Surrogate-model predictions

## CuAl (001) [C2/m] with a MoC (10-10) [P-6m2] overlayer
surrogate r²SCAN+rVV10 results
work of separation: 3.7 J/m^2

## P63/mmc Ti2AlN(0001) on P6/mmm YCo5(10-10)
surrogate r²SCAN+rVV10 results
work of separation: 5.3 J/m^2

## CaMg2Sb2 (0001) [P-3m1] with a Ni3P (110) [I-4] overlayer
surrogate r²SCAN+rVV10 results
remark: this method failed a lab check: work of separation
work of separation: 1.6 J/m^2

## O-terminated delafossite-structured PtCoO2 (0001)/Sb (0001) interface
surrogate r²SCAN+rVV10 results
remark: this method has passed no lab check, and failed one on pairs that react
work of separation: 1.5 J/m^2

## Im-3m Fe(110) on Pnma CoB(001)
surrogate r²SCAN+rVV10 results
work of separation: 4.5 J/m^2

## Nd2O2Te (103) [I4/mmm] with a Li3Sb (111) [Fm-3m] overlayer
surrogate r²SCAN+rVV10 results
work of separation: 0.8 J/m^2

## Th (100) [Fm-3m] with an YMg (111) [Pm-3m] overlayer
surrogate r²SCAN+rVV10 results
work of separation: 1.8 J/m^2

## Pm-3m Ni3Si(111) on Pm-3m ScAl3(111)
surrogate r²SCAN+rVV10 results
work of separation: 3.5 J/m^2

## PdF4 (100) [Fdd2] with a MgI2 (0001) [P-3m1] overlayer
surrogate r²SCAN+rVV10 results
work of separation: 0.4 J/m^2

## BiVO4 (11-1) [C2/c] with an AlGaN2 (010) [Pmc21] [wurtzite (10-10)] overlayer
surrogate r²SCAN+rVV10 results
work of separation: 1.1 J/m^2

## litharge-structured SnO (001)/W (110) interface
surrogate r²SCAN+rVV10 results
remark: this method failed a lab check: a work of adhesion's change between two substrates
work of separation: 1.7 J/m^2

## R-3m Sb(0001) on R-3m Th3N4(0001)
surrogate r²SCAN+rVV10 results
remark: this method failed a lab check: work of separation
work of separation: 0.5 J/m^2

## Co (10-11) [P63/mmc] with a PtGe (001) [Pnma] overlayer
surrogate r²SCAN+rVV10 results
work of separation: 3 J/m^2

## P-62m Pd2Si(10-10) on P2/c ZnWO4(111)
surrogate r²SCAN+rVV10 results
remark: this method failed a lab check: work of separation
work of separation: 1.2 J/m^2

## RbCl (110) [Fm-3m] with an ErMg (111) [Pm-3m] overlayer
surrogate r²SCAN+rVV10 results
remark: this method failed a lab check: work of separation
work of separation: 0.5 J/m^2

## Si3N4 (10−10) (α-silicon nitride type)/Pd (111) interface
surrogate r²SCAN+rVV10 results
remark: this method failed its lab check
work of separation: 2.5 J/m^2

## SrS (100) [Fm-3m] with a NaCl (100) [Fm-3m] overlayer
surrogate r²SCAN+rVV10 results
work of separation: 0.3 J/m^2

## ScB2 (0001) [P6/mmm] with a BaPd (010) [Cmcm] overlayer
surrogate r²SCAN+rVV10 results
work of separation: 2 J/m^2

## ZrTe3 (001) [P21/m] with a MgPd (111) [Pm-3m] overlayer
surrogate r²SCAN+rVV10 results
work of separation: 1.4 J/m^2

## Zr (10-10) [P63/mmc] with a Hf2S (10-12) [P63/mmc] overlayer
surrogate r²SCAN+rVV10 results
work of separation: 3.5 J/m^2

## Pm-3m FeRh(100) on Pm-3m CoGa(110)
surrogate r²SCAN+rVV10 results
work of separation: 4 J/m^2

## ZrH2 (112) [I4/mmm] with a Ni3Si (111) [Pm-3m] overlayer
surrogate r²SCAN+rVV10 results
work of separation: 2.8 J/m^2

## Sr3BiN (100) [Pm-3m] with a Cr (110) [Im-3m] overlayer
surrogate r²SCAN+rVV10 results
remark: this method failed a lab check: work of separation
work of separation: 1.7 J/m^2

## LuMg (110) [Pm-3m] with a FeAl6 (001) [Cmcm] overlayer
surrogate r²SCAN+rVV10 results
work of separation: 2.5 J/m^2

## Na2Te (111) [Fm-3m] with a CuInS2 (101) [I-42d] overlayer
surrogate r²SCAN+rVV10 results
work of separation: 0.4 J/m^2

## P4/mcc NbTe4(100) on Fm-3m TbTe(100)
surrogate r²SCAN+rVV10 results
work of separation: 0.9 J/m^2

## Ta-terminated ε-Fe2N-structured Ta2N (10−11)/Rh (111) interface
surrogate r²SCAN+rVV10 results
remark: this method has passed no lab check, and failed one on pairs that react
work of separation: 5.7 J/m^2

## GeTe (110) [Fm-3m] with a Na (111) [Im-3m] overlayer
surrogate r²SCAN+rVV10 results
remark: this method failed a lab check: work of separation
work of separation: 0.9 J/m^2

## Fd-3m Ge(100) on R-3m CaCN2(01-12)
surrogate r²SCAN+rVV10 results
work of separation: 0.6 J/m^2

## Cmcm Fe3Al2Si4(010) on Fm-3m ZrO2(110)
surrogate r²SCAN+rVV10 results
remark: this method failed a lab check: work of separation
work of separation: 2.6 J/m^2

## Mg3Sb2 (10-11) [P-3m1] with a NbAs (001) [I41md] overlayer
surrogate r²SCAN+rVV10 results
remark: this method failed a lab check: work of separation
work of separation: 2.3 J/m^2

## C2/m NbSb2(10-1) on P-3m1 Sc2C(0001)
surrogate r²SCAN+rVV10 results
work of separation: 2.4 J/m^2